Output of a DFT surrogate for possibly hypothetical materials (not simulated directly).

Calculations on P-3m1 CaO2H2(0001) on P42/mnm GeO2(100), fit 2 with ML-r2SCAN+rVV10 (remark: this method failed a lab check) yield an ideal work of separation (W<sub>sep</sub>) of 0.24 J m-2. Calculations on a (130) slab of LaY<sub>3</sub>Hf<sub>3</sub>ZnGa<sub>4</sub> in Cmcm, no. 63 with ML-r2SCAN meta-GGA yield a work function Φ of 3.53 eV. With ML-r2SCAN+rVV10 with HSE06 band edges, we obtain for monolayer MoS<sub>2</sub> in contact with Re(0001) (remark: this method failed a lab check) an electron injection barrier of 0.60 eV. With ML-r2SCAN meta-GGA, we obtain for PrNb<sub>2</sub>SbO<sub>9</sub> in C2/c, no. 15 (remark: 4f levels left out) a predicted E<sub>gap</sub> of 3.61 eV. With ML-r2SCAN meta-GGA, we obtain for the (11-20) surface of VS in P63/mmc (from the bulk band edges) an E<sub>vac</sub> − E<sub>VBM</sub> of 4.90 eV. With ML-r2SCAN+U and HSE06, we obtain for Mn3Fe4Ti6O24 in P1 a static k value of 26.5. With ML-r2SCAN with HSE06 band edges, we obtain for the B<sub>Ga</sub> defect in yttrium gallium garnet (Y<sub>3</sub>Ga<sub>5</sub>O<sub>12</sub>) (remark: further charges may be stable) a trap level E<sub>t</sub> − E<sub>v</sub> (+/0) of 1.30 eV. Calculations on sodium copper sulfide (NaCuS) in Cmcm, no. 63 with ML-HSE06 hybrid DFT yield an ε<sub>inf</sub> of 4.29. With ML-r2SCAN+rVV10 with HSE06 band edges, we obtain for the Mn<sub>i</sub> defect in manganese rhodium selenide (MnRh<sub>2</sub>Se<sub>4</sub>) in Fd-3m, no. 227 (remark: further charges may be stable) a trap level E<sub>t</sub> − E<sub>v</sub> (+/0) of 1.16 eV. Calculations on a LaBi(100) [Fm-3m]/BAs(100) [F-43m] stack with ML-r2SCAN+rVV10 with HSE06 band edges (remark: this method failed a lab check) yield an electron injection barrier of 1.46 eV. With ML-r2SCAN meta-GGA, we obtain for terbium manganese germanide (Tb<sub>2</sub>MnGe<sub>6</sub>) in Amm2, no. 38 a shear modulus of elasticity of 53 GPa. Calculations on non-crystalline aluminum-silicon-hydrogen (22 at.% Al, 62 at.% Si and 16 at.% H, 1.981 g/cm3) with ML-r2SCAN+rVV10 (remark: a learned potential made the glass) yield a formation energy E<sub>f</sub> of 0.13 eV/atom.